Values estimated by a neural network for known or invented materials:

Ca5Fe4Ge6 (Fmmm) was studied in ML-r2SCAN, where its imaginary part of the interband dielectric function at 5 eV equals 7.32. Y5PtIn4 (Fm-3m) was studied in ML-r2SCAN, where its imaginary part of the interband dielectric function at 5 eV equals 6.95. Within ML-r2SCAN, Pd5SnSe (P4/mmm) is found to have an imaginary part of the interband dielectric function at 5 eV of 5.97. CaCuBi (F-43m) was studied in ML-r2SCAN, where its imaginary part of the interband dielectric function at 5 eV equals 7.82. Ba2LaNi2Ga2 (P21/m) was studied in ML-r2SCAN, where its imaginary part of the interband dielectric function at 5 eV equals 4.15. Within ML-r2SCAN, Zr4Sc8Al4C7N (P4/nmm) is found to have an imaginary part of the interband dielectric function at 5 eV of 8.5. Within ML-r2SCAN, Mg₅C₂ (C2/c) is found to have an imaginary part of the interband dielectric function at 5 eV of 4.06. Nb3CuNi2Ge3 (I4mm) was studied in ML-r2SCAN, where its imaginary part of the interband dielectric function at 5 eV equals 11.4. Ca₃Cu₄Sb₂ (C2/m) was studied in ML-r2SCAN, where its imaginary part of the interband dielectric function at 5 eV equals 6.14. Within ML-r2SCAN, BaGa₂RhAl (P4/mmm) is found to have an imaginary part of the interband dielectric function at 5 eV of 6.64. Within ML-r2SCAN, ScNiAl₂ (Cmcm) is found to have an imaginary part of the interband dielectric function at 5 eV of 9.7. Zr₂In₉GePd₇ (R3̄m) was studied in ML-r2SCAN, where its imaginary part of the interband dielectric function at 5 eV equals 7.28. AlZn₉GaNiAg₃ (Cmmm) was studied in ML-r2SCAN, where its imaginary part of the interband dielectric function at 5 eV equals 3.54. Within ML-r2SCAN, MgRh₄Cu₃ (P4/mmm) is found to have an imaginary part of the interband dielectric function at 5 eV of 5.28. La₂Au₃Ga₄Bi (P4̄m2) was studied in ML-r2SCAN, where its imaginary part of the interband dielectric function at 5 eV equals 7.13. Within ML-r2SCAN, ScSn4Au15 (P4/mmm) is found to have an imaginary part of the interband dielectric function at 5 eV of 5.69. Within ML-r2SCAN+rVV10, Y₈ZnSi₃Bi₄ (R3̄m) is found to have an imaginary part of the interband dielectric function at 5 eV of 9.2. Within ML-r2SCAN, La2Ag3AuAl4 (P-4m2) is found to have an imaginary part of the interband dielectric function at 5 eV of 7.45. Within ML-r2SCAN, Ag₈VS₆ (P3̄1m) is found to have an imaginary part of the interband dielectric function at 5 eV of 6.96. Within ML-r2SCAN, Y₂CuZn₅ (Cmcm) is found to have an imaginary part of the interband dielectric function at 5 eV of 6.96. Th₄TaAg₄ (P2₁) was studied in ML-r2SCAN, where its imaginary part of the interband dielectric function at 5 eV equals 6.02. RuAu5Zn6 (Cmmm) was studied in ML-r2SCAN, where its imaginary part of the interband dielectric function at 5 eV equals 6.00. Within ML-r2SCAN, KSr₃Au₃ (Cmcm) is found to have an imaginary part of the interband dielectric function at 5 eV of 3.69. Within ML-r2SCAN, Zr5TaGa4 (P4/mmm) is found to have an imaginary part of the interband dielectric function at 5 eV of 9.7. CaAl₁₄ (P4₂/mnm) was studied in ML-r2SCAN, where its imaginary part of the interband dielectric function at 5 eV equals 1.90. Sc₄RhPdCo₂ (R3̄m) was studied in ML-r2SCAN, where its imaginary part of the interband dielectric function at 5 eV equals 11.6. Within ML-r2SCAN, Ti₂Ga₂Sb₄AsPd₂₂ (P6̄2m) is found to have an imaginary part of the interband dielectric function at 5 eV of 6.92. GdCoRu (Imma) was studied in ML-r2SCAN, where its imaginary part of the interband dielectric function at 5 eV equals 8.23. Within ML-r2SCAN, ZnIr2Ga2 (P4/nmm) is found to have an imaginary part of the interband dielectric function at 5 eV of 8.10. Sc₅Al (P6̄2m) was studied in ML-r2SCAN, where its imaginary part of the interband dielectric function at 5 eV equals 5.46. Within ML-r2SCAN, MgHfCuIn (F4̄3m) is found to have an imaginary part of the interband dielectric function at 5 eV of 9.2. Within ML-r2SCAN, CaNi₂GeSb (I4mm) is found to have an imaginary part of the interband dielectric function at 5 eV of 7.59.